Estimates for ideal, clean interfaces

- Zr₂Se (010) [Pnnm]/ZrO₂ (101) [P4₂/nmc]: ML-predicted r2SCAN+rVV10 (remark: this method failed a lab check: work of separation) W_sep 1.77 J/m2
- SrNbO₃ (010) [Pnma]/Pd (110) [Fm3̄m]: ML-predicted r2SCAN+rVV10 W_sep 2.8 J/m2
- CrSb (101̄0) [P6₃/mmc]/HfN (100) [Fm3̄m]: ML-predicted r2SCAN+rVV10 W_sep 1.29 J/m2
- V₅Si₃ (100) [I4/mcm]/Be (0001) [P6₃/mmc]: ML-predicted r2SCAN+rVV10 W_sep 3.7 J/m2
- Cd (101̄1) [P6₃/mmc]/WB (001) [I4₁/amd]: ML-predicted r2SCAN+rVV10 W_sep 2.21 J/m2
- P4/mmm PdHg(101) on Pna21 ZnSiN2(100): ML-predicted r2SCAN+rVV10 (remark: this method failed a lab check: work of separation) W_sep 1.76 J/m2
- NiSb (101̄1) [P6₃/mmc]/NiAs (101̄0) [P6₃/mmc]: ML-predicted r2SCAN+rVV10 W_sep 2 J/m2
- RbAu (110) [Pm3̄m]/ZnCr₂O₄ (100) [Fd3̄m]: ML-predicted r2SCAN+rVV10 W_sep 1.39 J/m2
- C2 Ni5Ge3(110) on C2/m TaTe2(20-1): ML-predicted r2SCAN+rVV10 W_sep 1.21 J/m2
- Fm-3m TiN(100) on P4/nmm AcOCl(001): ML-predicted r2SCAN+rVV10 (remark: this method failed a lab check: work of separation) W_sep 0.46 J/m2
- Zr (101̄0) [P6₃/mmc]/YCu₅ (101̄0) [P6/mmm]: ML-predicted r2SCAN+rVV10 W_sep 3.57 J/m2
- Pnma Cr3C2(101) on P63/mmc Ru(10-10): ML-predicted r2SCAN+rVV10 W_sep 5.68 J/m2
- Pt₂Si₃ (0001) [P6₃/mmc]/Ta₂Si (211) [I4/mcm]: ML-predicted r2SCAN+rVV10 W_sep 3.34 J/m2
- Mo₂GaC (101̄2) [P6₃/mmc]/NiSi (001) [Pnma]: ML-predicted r2SCAN+rVV10 W_sep 3.02 J/m2
- TiN (100) [Fm3̄m]/RbCl (100) [Fm3̄m]: ML-predicted r2SCAN+rVV10 (remark: this method failed a lab check: work of separation) W_sep 0.33 J/m2
- YMg (100) [Pm3̄m]/Gd₃NbO₇ (010) [Cmcm]: ML-predicted r2SCAN+rVV10 (remark: this method failed a lab check: work of separation) W_sep 1.54 J/m2
- P63/mmc Mg(10-10) on Pm-3m TbZn(100): ML-predicted r2SCAN+rVV10 W_sep 1.82 J/m2
- W (100) [Im3̄m]/RuO₂ (110) [P4₂/mnm]: ML-predicted r2SCAN+rVV10 W_sep 5.27 J/m2
- Cd (0001) [P6₃/mmc]/SiC (111)B [F4̄3m]: ML-predicted r2SCAN+rVV10 (remark: this method failed a lab check: work of separation) W_sep 2.09 J/m2
- Cs (111) [Im3̄m]/LaGa₂ (0001) [P6/mmm]: ML-predicted r2SCAN+rVV10 W_sep 1.03 J/m2
- AlP (110) [F4̄3m]/FeS₂ (100) [Pa3̄]: ML-predicted r2SCAN+rVV10 W_sep 1.17 J/m2
- AgCl (110) [Fm3̄m]/MoS₂ (0001) [R3m]: ML-predicted r2SCAN+rVV10 W_sep 0.44 J/m2
- Cmcm SrSn(010) on Pnma Nb2C(201): ML-predicted r2SCAN+rVV10 W_sep 1.61 J/m2
- Cu₃Sn (100) [Pmmn]/GeO₂ (100) [P4₂/mnm]: ML-predicted r2SCAN+rVV10 (remark: this method failed a lab check: work of separation) W_sep 0.41 J/m2